- Ca5Ag3 on c-BN(110): ML-r2SCAN with HSE06 band edges (remark: this method failed a lab check) Φ_Bn 1.99 eV
- F in Ag at 700 K: ML-r2SCAN intergranular segregation free energy -0.60 eV
- CuO5TaTi(20-1) surface (space group C2/m), from the bulk band edges: ML-r2SCAN ionization potential 5.89 eV
- La0.5Y0.5ScO3/Ba0.5Sr0.5Zr0.25Ti0.75O3 on PbZr0.75Ti0.25O3(001): an ML model of a dielectric-dependent hybrid + spin-orbit coupling (remark: this method failed a lab check) conduction band lineup (Ba0.5Sr0.5Zr0.25Ti0.75O3 measured from La0.5Y0.5ScO3) -2.63 eV
- Ba7In6Lu2O22(011) surface (space group P2_1/m): ML-r2SCAN ionization potential 4.21 eV
- Cd2HgSe3 (space group Cmc2_1), Se_{Cd} defect: ML-HSE06 (remark: further charges may be stable) donor level (+1/0) above E_v 0.40 eV
- InSe(0001) (P-6m2) with a trigonal CaI2(0001) overlayer: ML-r2SCAN+rVV10 with HSE06 band edges valence band lineup (CaI2 measured from InSe) -1.27 eV
- Fe(110) on SnO(001) (litharge structure): ML-r2SCAN+rVV10 (remark: this method failed a lab check) reversible work per unit area to separate the interface into two free surfaces 1.67 J/m²
- AlInNa2S4(101) surface (space group P4/mmm): ML-r2SCAN+rVV10 surface energy 0.47 J/m²
- AuCu3-type TmIn3(100) deposited on monoclinic Ga2O3(100): ML-r2SCAN+rVV10 (remark: this method failed a lab check) work per unit area to separate the interface into two free surfaces 1.47 J/m²
- Al2RhY (space group Cmcm): ML-r2SCAN free-carrier plasma frequency 4.41 eV
- monoclinic Ga4GeO8(20-1) contacted by cubic Mo3Ge(100): ML-r2SCAN+rVV10 with HSE06 band edges (remark: this method failed a lab check) Φ_Bn 0.13 eV
- Os3Pt on amorphous ZrO2: ML-r2SCAN (remark: a learned potential made the glass; this method failed a lab check) effective metal work function 4.66 eV
- MgAl2O4 (space group Fd-3m), Au on Mg's site: ML-DD-RSH-CAM (remark: further charges may be stable) acceptor level (0/-1) above E_v 5.93 eV
- AgFr2Se4V (space group Fddd), temperature: 300: ML-r2SCAN+rVV10 mean κ_lat at room temperature with no phonon–isotope scattering (r2SCAN phonon BTE) 0.37 W m⁻¹ K⁻¹
- Cu2ZnGeTe4 (space group Pc), temperature: 300: ML-r2SCAN mean κ_lat at room temperature with no phonon–isotope scattering (r2SCAN phonon BTE) 7.7 W m⁻¹ K⁻¹